# Predictions of a model fitted to DFT for materials that may not exist (not calculations)

We ran ML-r2SCAN+rVV10 with HSE06 band edges on a vacancy on the Ga sublattice in trigonal GaAl2Se3 [P-31m] (growth conditions giving the lowest defect formation energy) (remark: further charges may be stable) and found that its formation energy with Fermi level in mid gap is 1.27 eV.
We ran ML-r2SCAN with HSE06 band edges on Nb replacing Hf in tetragonal Hf2ON2 [I4/mmm] (remark: further charges may be stable) and found that its transition level above valence band (0/-1) is 3.03 eV.